Y-Ir-In compound Y2Ir2In (P4/mbm) / ML-PBEsol + spin-orbit coupling / phonon-limited resistivity at 300 K 63 μΩ cm
praseodymium nickel silicide (Pr2Ni2Si) (P4/mbm) / ML-DFT-r2SCAN / phonon-limited resistivity at 300 K 63 μΩ cm
Co-Tc-Ni-Os compound CoTc6NiOs3 (P63/mmc) / ML-DFT-r2SCAN / phonon-limited resistivity at 300 K 35 μΩ cm
Zr5Si2C3 (R-3m) / ML-DFT-PBEsol / phonon-limited resistivity at 300 K 23 μΩ cm
Sm-Pd-Zn compound SmPd5Zn4 (Cmmm) / ML-DFT-r2SCAN / phonon-limited resistivity at 300 K 14 μΩ cm
lutetium iron boride (LuFe2B2) (I4/mmm) / ML-DFT-PBEsol / phonon-limited resistivity at 300 K 21 μΩ cm
Co-Fe compound CoFe3 (P-6m2) / ML-DFT-PBEsol / phonon-limited resistivity at 300 K 9 μΩ cm
Sc2Co3Zn (R-3m) / ML-DFT-r2SCAN / phonon-limited resistivity at 300 K 22 μΩ cm